Estimated by a model fitted to DFT

According to estimated r2SCAN+rVV10, an orthorhombic Ti2Se(100)/cubic V3Sb(100) stack has a work of separation of 3.24 J/m².

At the estimated r2SCAN+rVV10 level, Fm-3m NiSi2(111) on Fdd2 Ag2O3(010) (remark: this method failed a lab check: work of separation) shows a work of separation of 6.47 J/m².

According to estimated r2SCAN+rVV10, the SrVO3(110)/Ir(111) interface (remark: this method has passed no lab check, and failed one on pairs that react) has a work of separation of 1.33 J/m².

At the estimated r2SCAN+rVV10 level, a cubic Li(100)/trigonal SrMg2As2(10-11) stack (remark: this method failed a lab check: work of separation) shows a work of separation of 0.78 J/m².

According to estimated r2SCAN+rVV10, a cubic PtIn2(110)/orthorhombic ScGe(001) stack has a work of separation of 1.73 J/m².

According to estimated r2SCAN+rVV10, a hexagonal PtSb(10-11)/orthorhombic TaNi3(010) stack has a work of separation of 3.6 J/m².

According to estimated r2SCAN+rVV10, a rhombohedral KLuS2(0001)/trigonal TiS2(0001) stack has a work of separation of 0.41 J/m².

At the estimated r2SCAN+rVV10 level, I4/mmm TaNi2(001) on Fm-3m YSb(100) shows a work of separation of 2.82 J/m².

At the estimated r2SCAN+rVV10 level, a tetragonal TiSb2(112)/cubic ScPt3(111) stack shows a work of separation of 2.86 J/m².

At the estimated r2SCAN+rVV10 level, a hexagonal Ta3AlC2(0001)/rhombohedral InF3(0001) stack (remark: this method failed a lab check: work of separation) shows a work of separation of 2.59 J/m².

According to estimated r2SCAN+rVV10, a hexagonal V2AlC(0001)/rhombohedral CaPdF6(11-20) stack (remark: this method failed a lab check: work of separation) has a work of separation of 4.4 J/m².

At the estimated r2SCAN+rVV10 level, I4/mcm Co2B(101) on P42/mnm ZnF2(100) (remark: this method failed a lab check: work of separation) shows a work of separation of 0.99 J/m².